Estimates for ideal, clean interfaces

Within ML-predicted r²SCAN+rVV10, cubic K<sub>2</sub>Te(111) on top of orthorhombic BiTaO<sub>4</sub>(010) is found to have an ideal work of separation of 0.89 J m-2.

Cmcm VB(010) on Fm-3m RbI(110) was studied in ML-predicted r²SCAN+rVV10 (remark: this method failed a lab check: work of separation), where its ideal work of separation equals 0.58 J m-2.

hexagonal CdSe(11-20) on top of cubic RbI(100) was studied in ML-predicted r²SCAN+rVV10, where its ideal work of separation equals 0.32 J m-2.

Within ML-predicted r²SCAN+rVV10, hexagonal TaGe<sub>2</sub>(10-10) on top of cubic AgSbF<sub>6</sub>(110) (remark: this method failed a lab check: work of separation) is found to have an ideal work of separation of 2.72 J m-2.

tetragonal AgGaS<sub>2</sub>(101) on top of tetragonal AlInP<sub>2</sub>(100) [zincblende (110)] was studied in ML-predicted r²SCAN+rVV10, where its ideal work of separation equals 0.88 J m-2.

Within ML-predicted r²SCAN+rVV10, cubic Mo<sub>3</sub>Al<sub>2</sub>C(100) on top of orthorhombic WP<sub>2</sub>(010) is found to have an ideal work of separation of 2.97 J m-2.

Within ML-predicted r²SCAN+rVV10, tetragonal W<sub>2</sub>B(211) on top of cubic Ag(100) is found to have an ideal work of separation of 2.69 J m-2.

W(110) (Im-3m) on top of monoclinic MgWO<sub>4</sub>(010) was studied in ML-predicted r²SCAN+rVV10 (remark: this method failed a lab check: work of separation), where its ideal work of separation equals 1.21 J m-2.

NiAl(110) on top of TaN-terminated tungsten carbide-structured TaN(10−11) was studied in ML-predicted r²SCAN+rVV10 (remark: this method has passed no lab check, and failed one on pairs that react), where its ideal work of separation equals 2.89 J m-2.

Within ML-predicted r²SCAN+rVV10, P213 RhSi(111) on Fm-3m DyH2(111) is found to have an ideal work of separation of 2.98 J m-2.

Within ML-predicted r²SCAN+rVV10, Fd-3m LaPt2(100) on P42/n Zr3Si(100) is found to have an ideal work of separation of 3.44 J m-2.

Within ML-predicted r²SCAN+rVV10, hexagonal YSi<sub>2</sub>(10-11) on top of cubic HoRh(110) is found to have an ideal work of separation of 2.55 J m-2.